Estimated by a model fitted to DFT

a film of HfB2(0001) on ScB2(0001) was studied in surrogate r2SCAN+rVV10, where its work of interfacial separation equals 9.08 J/m2.
Within surrogate r2SCAN+rVV10, a film of Ir(110) on Nb4N5(001) is found to have a work of interfacial separation of 3.47 J/m2.
Cu3Au(111) on YPO4(100) (zircon structure) was studied in surrogate r2SCAN+rVV10 (remark: this method failed a lab check: a work of adhesion's change between two substrates), where its work of separation (WoS) equals 0.73 J/m2.
a film of Zr5Al3C(10-10) on LiF(100) was studied in surrogate r2SCAN+rVV10 (remark: this method failed a lab check: work of separation), where its work of interfacial separation equals 0.53 J/m2.
a film of BaZnOS(110) on CrSBr(001) was studied in surrogate r2SCAN+rVV10, where its work of interfacial separation equals 0.35 J/m2.
Within surrogate r2SCAN+rVV10, Fm-3m PtIn2(110) on Fd-3m LiGa(110) is found to have a work of interfacial separation of 2.01 J/m2.
a film of tetragonal YSi2(001) on PtGe(001) was studied in surrogate r2SCAN+rVV10, where its work of interfacial separation equals 2.29 J/m2.
Within surrogate r2SCAN+rVV10, Pm-3m ZrRh3(111) on R-3 MgPdF6(01-12) (remark: this method failed a lab check: work of separation) is found to have a work of interfacial separation of 3.53 J/m2.
R-3m Sb2Te3(0001) on P63/m Sr3GaN3(10-11) was studied in surrogate r2SCAN+rVV10, where its work of interfacial separation equals 0.62 J/m2.
a film of PdSi(011) on NbPd3(112) was studied in surrogate r2SCAN+rVV10, where its work of interfacial separation equals 3.21 J/m2.
a film of Ti2InN(0001) on Nd2O2Te(103) was studied in surrogate r2SCAN+rVV10 (remark: this method failed a lab check: work of separation), where its work of interfacial separation equals 2.07 J/m2.
a film of DyH2(110) on BaSnO3(110) was studied in surrogate r2SCAN+rVV10 (remark: this method failed a lab check: work of separation), where its work of interfacial separation equals 2.15 J/m2.
Within surrogate r2SCAN+rVV10, SnO(001) covered by RuAl(110) (remark: this method failed a lab check: a work of adhesion's change between two substrates) is found to have a work of separation (WoS) of 1.58 J/m2.
a film of PrMg(100) on K3OI(100) was studied in surrogate r2SCAN+rVV10 (remark: this method failed a lab check: work of separation), where its work of interfacial separation equals 1.15 J/m2.
a film of SiTe2(0001) on LaB6(111) was studied in surrogate r2SCAN+rVV10, where its work of interfacial separation equals 0.76 J/m2.
Within surrogate r2SCAN+rVV10, SrF2(111) covered by Ag(111) (remark: this method failed a lab check: a work of adhesion's change between two substrates) is found to have a work of separation (WoS) of 0.43 J/m2.
a film of cubic TaN(100) on AlB2(0001) was studied in surrogate r2SCAN+rVV10, where its work of interfacial separation equals 3.6 J/m2.
Within surrogate r2SCAN+rVV10, a film of BiO2(100) on 4H SiC(11-20) is found to have a work of interfacial separation of 2.14 J/m2.
Within surrogate r2SCAN+rVV10, Fd-3m ZrMo2(111) on Fd-3m LaRu2(111) is found to have a work of interfacial separation of 4.86 J/m2.
a film of CaSe(100) on La2O2Se(0001) was studied in surrogate r2SCAN+rVV10, where its work of interfacial separation equals 0.64 J/m2.
C2/m Ni3Sn4(100) on P4/mmm TiAl(110) was studied in surrogate r2SCAN+rVV10, where its work of interfacial separation equals 3.05 J/m2.
a film of Ge2Sb2Te5(0001) on MnS(100) was studied in surrogate r2SCAN+rVV10, where its work of interfacial separation equals 0.4 J/m2.
a film of V(110) on Gd2BiO2(001) was studied in surrogate r2SCAN+rVV10, where its work of interfacial separation equals 2.97 J/m2.
a film of Pd2B(010) on TiRe(100) was studied in surrogate r2SCAN+rVV10, where its work of interfacial separation equals 4.46 J/m2.